Learned estimates of DFT results (not first-principles results)

At the ML-r2SCAN meta-GGA level, O₆PbSrTi₂ in Amm2 shows a low-frequency dielectric constant of 42.1.